Values estimated by a neural network for possibly hypothetical materials (not first-principles results)

| formula | symmetry | theory | result |
|---|---|---|---|
| UBa2K2O6 | #152 | ML-r2SCAN shifted to the HSE06 gap + spin-orbit coupling | ideal solar cell efficiency for a 0.5 μm thick absorber with direct absorption only 0.0 % |
| Cu2BaO3(111) slab | #65 | ML-DFT-r2SCAN | energy of filled surface states above the top of the valence band 0.129 eV |